# Machine-learning estimates for known or invented materials

## AsCdPSi (space group Cc), dysprosium incorporated on the arsenic sublattice, at the defect's most favorable μ limit
ML-r²SCAN with HSE06 band edges results
remark: further charges may be stable
formation energy with the Fermi level at midgap: 3.21 eV

## Se5Sr2Y2 (space group Pnnm), hydrogen in an interstitial position
an ML model of the study of a defect (r²SCAN+rVV10, against HSE06's band edges) results
remark: further charges may be stable
energy of formation of the defect with the Fermi energy at the gap centre, in the growth limit that favours it: 1.53 eV

## YAl7N8 (space group Cm), Mg on Al's site
an ML model of the study of a defect (r²SCAN, against HSE06's band edges) results
remark: further charges may be stable
energy of formation of the defect with the Fermi energy at the gap centre, in the growth limit that favours it: 0.10 eV

## O4SiZr (space group I41/amd), hydrogen in an interstitial position
an ML model of the study of a defect (r²SCAN, against HSE06's band edges) results
remark: further charges may be stable
energy of formation of the defect with the Fermi energy at the gap centre, in the growth limit that favours it: 1.35 eV

## RhSbTe (space group P213), zinc in an interstitial position
an ML model of the study of a defect (r²SCAN+rVV10, against HSE06's band edges) results
remark: further charges may be stable
energy of formation of the defect with the Fermi energy at the gap centre, in the growth limit that favours it: 1.81 eV

## CdI3Na (space group P1), tellurium incorporated on the iodine sublattice
an ML model of the study of a defect (r²SCAN+rVV10, against HSE06's band edges, with one trapped carrier's self-interaction removed) results
remark: further charges may be stable
energy of formation of the defect with the Fermi energy at the gap centre, in the growth limit that favours it: 0.77 eV

## HgInP4Sb (space group F-43m), tin incorporated on the indium sublattice, at the defect's most favorable μ limit
ML-r²SCAN with HSE06 band edges results
remark: further charges may be stable
formation energy with the Fermi level at midgap: 0.13 eV

## Al2GeSe (space group Pna21), silver incorporated on the aluminum sublattice
an ML model of the study of a defect (r²SCAN, against HSE06's band edges, with one trapped carrier's self-interaction removed) results
remark: further charges may be stable
energy of formation of the defect with the Fermi energy at the gap centre, in the growth limit that favours it: 1.97 eV

## Al2Li2S3Se (space group C2), magnesium incorporated on the lithium sublattice, at the defect's most favorable μ limit
ML-r²SCAN with HSE06 band edges results
remark: further charges may be stable
formation energy with the Fermi level at midgap: -0.17 eV

## KNaLaNbO5 (space group P4/nmm), Zr on La's site, in the growth that favours it most
ML-r²SCAN with HSE06 band edges results
remark: further charges may be stable
formation energy with the Fermi level at midgap: 0.17 eV

## Ca3Sb4Y2 (space group R3), yttrium on the calcium site, at the defect's most favorable μ limit
ML-r²SCAN with HSE06 band edges results
remark: further charges may be stable
formation energy with the Fermi level at midgap: 0.03 eV

## Cd7Te8Zn (space group F-43m), yttrium incorporated on the cadmium sublattice, at the defect's most favorable μ limit
ML-r²SCAN+rVV10 with HSE06 band edges results
remark: further charges may be stable
formation energy with the Fermi level at midgap: 0.95 eV

## Ga4AlSb5 (space group R3m), interstitial Na, in the growth that favours it most
ML-r²SCAN+rVV10 with HSE06 band edges results
remark: further charges may be stable
formation energy with the Fermi level at midgap: 1.04 eV

## Sc2In4O9 (space group P-3c1), interstitial P
an ML model of the study of a defect (r²SCAN, against HSE06's band edges) results
remark: further charges may be stable
energy of formation of the defect with the Fermi energy at the gap centre, in the growth limit that favours it: 1.16 eV

## BrInSe (space group Pmmn), magnesium incorporated on the indium sublattice
an ML model of the study of a defect (r²SCAN+rVV10, against HSE06's band edges) results
remark: further charges may be stable
energy of formation of the defect with the Fermi energy at the gap centre, in the growth limit that favours it: 0.83 eV

## C11H10N4 (space group P-1), chlorine in an interstitial position
an ML model of the study of a defect (r²SCAN, against HSE06's band edges) results
remark: further charges may be stable
energy of formation of the defect with the Fermi energy at the gap centre, in the growth limit that favours it: 2.23 eV

## K3NpS6Sc2 (space group C2/m), sulfur on the neptunium site, at the defect's most favorable μ limit
ML-r²SCAN with HSE06 band edges results
remark: further charges may be stable
formation energy with the Fermi level at midgap: 1.96 eV

## MnS5Zn4 (space group Cm), cobalt in an interstitial position
an ML model of the study of a defect (r²SCAN+rVV10, against HSE06's band edges) results
remark: further charges may be stable
energy of formation of the defect with the Fermi energy at the gap centre, in the growth limit that favours it: 2.13 eV

## Ba3Cu2O5 (space group Immm), interstitial Ba, in the growth that favours it most
ML-r²SCAN with HSE06 band edges results
remark: further charges may be stable
formation energy with the Fermi level at midgap: 5.00 eV

## As3Ga4Sb (space group P-43m), sulfur incorporated on the antimony sublattice, at the defect's most favorable μ limit
ML-r²SCAN+rVV10 with HSE06 band edges results
remark: further charges may be stable
formation energy with the Fermi level at midgap: 0.45 eV

## InSiTe3 (space group P-31m), antimony incorporated on the tellurium sublattice, at the defect's most favorable μ limit
ML-r²SCAN+rVV10 with HSE06 band edges results
remark: further charges may be stable
formation energy with the Fermi level at midgap: 0.98 eV

## MgZn3Te4 (space group P-43m), Al on Zn's site, in the growth that favours it most
ML-r²SCAN with HSE06 band edges results
remark: further charges may be stable
formation energy with the Fermi level at midgap: 0.14 eV

## FTeY (space group P21/m), fluorine vacancy, at the defect's most favorable μ limit
ML-r²SCAN with HSE06 band edges results
remark: further charges may be stable
formation energy with the Fermi level at midgap: -0.08 eV

## AsPSiZn (space group Cc), nitrogen in an interstitial position, at the defect's most favorable μ limit
ML-r²SCAN with HSE06 band edges results
remark: further charges may be stable
formation energy with the Fermi level at midgap: 3.19 eV